Formula; Symmetry; System; Theory; Remark; Result
ScSi/diamond(111) interface; -; -; ML-r2SCAN with HSE06 band edges; this method failed a lab check; Schottky barrier to the conduction band 4.07 eV
B9H10N4S2; P-1; -; ML-r2SCAN+rVV10; -; electron effective mass m* 4.0 mₑ
LaAlMoO6; Pna2_1; -; ML-r2SCAN+U; -; predicted electronic band gap 2.84 eV
BS2; P2_1/c; fluorine incorporated on the sulfur sublattice, growth conditions giving the lowest defect formation energy; ML-r2SCAN+rVV10 with HSE06 band edges; further charges may be stable; defect formation energy E^f for a mid-gap Fermi level 1.60 eV
C16H20MnN8O6; P-1; -; ML-r2SCAN+rVV10; -; predicted electronic band gap 1.47 eV
a-Co77Zr6B17; -; -; ML-r2SCAN; a learned potential made the glass; density ρ 8.28 g/cm³
Nb5Si3/CdTe(001) interface; -; -; ML-r2SCAN with HSE06 band edges; this method failed a lab check; Schottky barrier to the conduction band 0.46 eV
SrCu2Be(10-10) surface; P6_3/mmc; -; an ML model of the study of adsorption in HSE06 (starting from r2SCAN's structures); -; HSE06 adsorption energy of CO -1.35 eV
LiCl(001)/Ta(110) interface; -; -; ML-r2SCAN+rVV10 with HSE06 band edges; -; Schottky barrier to the conduction band 3.27 eV
RaIF; P4/nmm; -; ML-HSE06; -; electronic dielectric constant 3.39
InAl2Sb3; Cc; magnesium incorporated on the indium sublattice; ML-r2SCAN+rVV10 with HSE06 band edges; further charges may be stable; charge-state transition level (0/-) referenced to the VBM 0.02 eV
C10H4O2S2; P21/c; -; ML-r2SCAN+rVV10; -; mh 4.0 mₑ
Sc2SeO5; Pnnm; (010) surface; ML-r2SCAN; -; ionization potential 6.87 eV
single-layer HfSe2/Pd(100) interface; -; -; ML-r2SCAN+rVV10; -; Wad (unrelaxed) 1.36 J m-2
Si0.03125Ge0.96875/In0.6875Al0.3125As0.375P0.625 on GaAs(001); -; -; ML-HSE06 + SOC; this method failed a lab check; conduction-band offset (In0.6875Al0.3125As0.375P0.625 minus Si0.03125Ge0.96875) 0.13 eV
LiFeAs2O7; C2; -; ML-r2SCAN+U, with HSE06's ε∞; -; static dielectric constant 12.3
Ir(PO4)2; C2/m; -; ML-PBEsol+U; without LO-TO splitting; maximum zone-center phonon frequency (no LO-TO splitting) 1209 cm-1
PdPtZn(131) surface; Cmcm; -; ML-r2SCAN; -; work function Φ 4.99 eV
LaScO3/CaSnO3 heterojunction on a (001) SrHf0.5Ti0.5O3 substrate; -; -; an ML model of a dielectric-dependent hybrid + SOC; this method failed a lab check; valence-band offset (LaScO3 minus CaSnO3) 0.80 eV
K0.5Na0.5Nb0.75Sb0.25O3/K0.5Ag0.5Nb0.75Sb0.25O3 on K0.5Ag0.5TaO3(001); -; -; an ML model of a dielectric-dependent hybrid + SOC; this method failed a lab check; valence-band offset (K0.5Na0.5Nb0.75Sb0.25O3 minus K0.5Ag0.5Nb0.75Sb0.25O3) -0.28 eV
CuSeO4; C222_1; T = 300 K; ML-r2SCAN+U; -; monoisotopic lattice thermal conductivity 2.53 W m-1 K-1
Rb4HgSe3; Cc; -; ML-r2SCAN; -; optical dielectric constant calculated with r2SCAN 3.73
Ti7IrO16; I-4m2; -; ML-QSGW; -; predicted electronic band gap 2.53 eV
PrFe3O6; Ia-3; (110) surface; ML-r2SCAN; 4f levels left out; ionization potential 4.93 eV